Surrogate-model predictions

At the ML-HSE06 hybrid DFT level, the (Ag(Hf) + O(i)) complex in monoclinic hafnium(IV) oxide (remark: shallow levels aren't counted) shows a (3-/2-) triple acceptor level above the valence band of 2.2 eV.